Compound; Theory; Remark; ε(0)
amorphous Al59Hf26Si15 oxynitride with 27% N; ML-r²SCAN; a learned potential made the glass; 11.7
amorphous As oxynitride with 8% N; ML-r²SCAN; a learned potential made the glass; 9.4
non-crystalline Sn₀.₄₄Si₀.₃Hf₀.₁₉In₀.₀₇Ox; ML-r²SCAN; a learned potential made the glass; 11.5
non-crystalline Se₀.₄₂S₀.₂₃Ge₀.₂Sb₀.₁₅; ML-r²SCAN; a learned potential made the glass; 11.0
amorphous Ge64Ga18Sn18 oxide; ML-r²SCAN; a learned potential made the glass; 8.5
non-crystalline Bi₀.₆₇Ta₀.₁₅Hf₀.₁₂Zn₀.₀₆Ox; ML-r²SCAN; a learned potential made the glass; 26.0
amorphous Si79Ni21 oxynitride with 50% N; ML-r²SCAN; a learned potential made the glass; 7.28
amorphous Sr28Te30Sb42; ML-r²SCAN; a learned potential made the glass; 28.5
non-crystalline Lu₀.₅₈Hf₀.₃₈Si₀.₀₄Ox; ML-r²SCAN; a learned potential made the glass; 16.1
amorphous Zr68Ti17Te15 oxide; ML-r²SCAN; a learned potential made the glass; 22.6
non-crystalline magnesium zirconium oxynitride (Mg₀.₆Zr₀.₄O₀.₃₁₁N₀.₇₂₆); ML-r²SCAN; a learned potential made the glass; 19.5
non-crystalline silicon magnesium oxynitride (Si₀.₅₄Mg₀.₄₆O₁.₁₀₁N₀.₂₉₃); ML-r²SCAN; a learned potential made the glass; 7.9